These calculated values have been blurred a little, so none is exact.

We consider Zn migration by the vacancy mechanism in Nb (Im-3m, bcc, on Nb's site, paired with a vacancy of Nb), for which the approximate DFT (r2SCAN) E_b (solute–vacancy, positive = attractive) is about 0.36 eV.
The table lists the approximate DFT (r2SCAN) Arrhenius activation energy for diffusion for W migration by the vacancy mechanism in Cu (Fm-3m, fcc, on Cu's site, paired with a vacancy of Cu) as 1.99 eV.
Evaluating the bulk-to-interface segregation energy ΔE_seg (GaP bulk reference) for the Li interstitial at the interface between GaP and the Si(001) substrate (1.69×10¹⁴ cm⁻²) with approximate hybrid DFT (HSE06) gives -0.4 eV.
The approximate hybrid DFT (HSE06) data give the binding energy E_b (neutral defects, positive = bound) for a vacancy of O next to a vacancy of O in wurtzite ZnO (P63mc) as about 0.24 eV.
This section concerns the La–Na complex (La(Ca)–Na(Ca)) in cubic CaF2 (calcium fluoride) (#225), whose binding energy E_b (La(Ca)⁰ + Na(Ca)⁻¹ → (La(Ca)–Na(Ca))⁻¹, positive = bound) in approximate PBE0 is 0.4 eV.
According to approximate DFT (r2SCAN), the transition level (-3/-4) above E_v for the Mg–vacancy complex (Mg(Ga)–v(Ga)) in zinc-blende gallium arsenide (#216) (remark: Mg_Ga–v_Ga can rearrange into a lower defect) equals about 1.3 eV.
In this work, the binding energy E_b (neutral defects, positive = bound) for Cu on Zn's site next to N on O's site in wurtzite ZnO (P63mc) at the approximate hybrid DFT (HSE06) level is about 0.18 eV.
With exchange and correlation described by approximate hybrid DFT (HSE06), the binding energy E_b (neutral defects, positive = bound) for the As–As complex (As(Ge)–As(Ge)) in rutile germanium dioxide (#136) is about 0.9 eV.
We report the approximate hybrid DFT (HSE06) binding energy E_b (neutral defects, positive = bound) for the Si–vacancy complex (Si(Ga)–v(Ga)) in CuAu-I ordered GaInAs2 (compositionally ordered alloy) (remark: Si_Ga–v_Ga can rearrange into a lower defect; v_Ga can rearrange into a lower defect) as 1.08 eV.
Approximate DFT (r2SCAN) bulk-to-interface segregation energy ΔE_seg (GaAs bulk reference) for F as an interstitial at the interface of Al0.5Ga0.5As on GaAs(001) (1.56×10¹⁴ per cm²): about -0.89 eV.
Within the approximate DFT (r2SCAN) approximation, the bulk-to-interface segregation energy ΔE_seg (Al0.25Ga0.75As bulk reference) for the fluorine interstitial at the interface between Al0.25Ga0.75As and the GaAs(001) substrate (0.78×10¹⁴ cm⁻²) takes the value about -0.02 eV.
Using approximate hybrid DFT (HSE06), we find that the binding energy E_b (neutral defects, positive = bound) for O on N's site next to interstitial N in wurtzite AlN (P63mc) is 4.0 eV.
For sulfur in platinum at 850 K, the free energy of grain boundary segregation at the approximate DFT (r2SCAN) level of theory is about -1.13 eV.
For the Mg–Mg complex (Mg(Zr)–Mg(Zr)) in baddeleyite (zirconia), we find the approximate hybrid DFT (HSE06) metastable transition level (-3/-4) below E_c to be 2.98 eV.
